Estimated by a model fitted to DFT

Within ML-estimated r2SCAN, Te_O + V_O complex [0] in Y2O3 (bixbyite) is found to have a migration enthalpy of 3.01 eV.
Te substituting O and migrating via a O vacancy in charge state 0 in ZnO (wurtzite) was studied in ML-r2SCAN, where its long-range migration barrier equals 2.87 eV.
Interstitial Mn carrying total charge +3 in Si3N4 (β-phase) was studied in estimated r2SCAN, where its long-range migration barrier equals 0.24 eV.
Cr interstitial carrying total charge +1 in GeO2 [P42/mnm] (rutile) was studied in ML-HSE06, where its activation energy for migration equals 0.5 eV.
Within ML-estimated r2SCAN, the Ta interstitial, q = +5 in YF3 [Pnma] (orthorhombic) is found to have a migration barrier of 2.4 eV.
Within ML-r2SCAN, Ru in interstitial configuration [+4] in polar orthorhombic HfO2 is found to have an activation energy for migration of 3.13 eV.
The +4 state of the Ge interstitial in SnO2 [P42/mnm] (rutile) was studied in ML-predicted r2SCAN, where its long-range migration barrier equals 0.51 eV.
Within ML-predicted r2SCAN, Au migration by the interstitial mechanism in CaF2 [Fm-3m] (fluorite-type, charge -1) is found to have a migration energy of 1.08 eV.